# Learned estimates of DFT results (not calculations)

GaAs1−xSbx (x = 0.5)/InxAl1−xAs (x = 0.8125), (001) orientation, at the in-plane lattice constant of InP / ML-HSE06 + spin-orbit coupling (remark: this method failed a lab check) / electron barrier from the first layer into the second -0.4 eV